Surrogate-model predictions

ML-HSE06 gives substitutional sulfur on the carbon site adjacent to substitutional fluorine on the silicon site in 4H-SiC a pairing energy for Fermi level in the middle of the gap (energy cost of separating the pair) of 2.37 eV. ML-predicted HSE06 predicts that substitutional tin on the gallium site adjacent to an arsenic antisite on the gallium site in zinc-blende GaAs has a pairing energy for As_Ga (q = +1) + Sn_Ga (q = +1) ⇌ (As_Ga-Sn_Ga) (q = +2) (energy cost of separating the pair) of -0.25 eV. ML-HSE06 predicts that a lithium interstitial defect adjacent to substitutional fluorine on the oxygen site in monoclinic HfO2 has a pairing energy for Fermi level at the conduction band minimum (energy cost of separating the pair) of 0.57 eV. ML-estimated HSE06 predicts that a lithium interstitial defect adjacent to substitutional magnesium in diamond-cubic Ge in Fd-3m has a pairing energy for Mg_Ge (q = -2) + Li_i (q = +1) ⇌ (Mg_Ge-Li_i) (q = -1) (energy cost of separating the pair) of 0.71 eV. estimated HSE06 gives Be on Zr's site next to Sc on Zr's site in monoclinic ZrO2 in P21/c a pairing energy for Be_Zr (q = +1) + Sc_Zr (q = -1) ⇌ (Be_Zr-Sc_Zr) (q = 0) (energy cost of separating the pair) of 0.88 eV. ML-estimated HSE06 predicts that Zr on Al's site next to interstitial O in wurtzite AlN in P63mc has a pairing energy for Zr_Al (q = +1) + O_i (q = 0) ⇌ (Zr_Al-O_i) (q = +1) (energy cost of separating the pair) of 0.61 eV. ML-estimated HSE06 gives substitutional silicon on the oxygen site adjacent to substitutional scandium on the lanthanum site in A-type La2O3 a pairing energy for Sc_La (q = 0) + Si_O (q = 0) ⇌ (Sc_La-Si_O) (q = 0) (energy cost of separating the pair) of 0.99 eV. estimated HSE06 predicts that Ge on Ga's site next to Si on O's site in β-Ga2O3 in C2/m has a pairing energy for Ge_Ga (q = +1) + Si_O (q = +2) ⇌ (Ge_Ga-Si_O) (q = +3) (energy cost of separating the pair) of -0.42 eV. ML-estimated HSE06 predicts that Bi on Si's site next to Pt on Si's site in zinc-blende SiGe in F-43m (an ordered alloy) has a pairing energy for Bi_Si (q = +1) + Pt_Si (q = -2) ⇌ (Bi_Si-Pt_Si) (q = -1) (energy cost of separating the pair) of 0.54 eV. surrogate HSE06 predicts that Na on Ga's site next to a vacancy of As in CuAu-I ordered InGaAs2 in P-4m2 (an ordered alloy) has a pairing energy for Na_Ga (q = 0) + v_As (q = +1) ⇌ (Na_Ga-v_As) (q = +1) (energy cost of separating the pair) of 1.33 eV. estimated HSE06 predicts that an iron interstitial defect adjacent to substitutional titanium on the hafnium site in ordered Hf0.5Zr0.5O2 in Pc (an ordered alloy) has a pairing energy for neutral defects (energy cost of separating the pair) of 0.64 eV. ML-HSE06 predicts that substitutional tantalum on the zinc site adjacent to substitutional strontium on the zinc site in zinc-blende ZnS in F-43m has a pairing energy for Sr_Zn (q = 0) + Ta_Zn (q = 0) ⇌ (Sr_Zn-Ta_Zn) (q = 0) (energy cost of separating the pair) of 0.13 eV.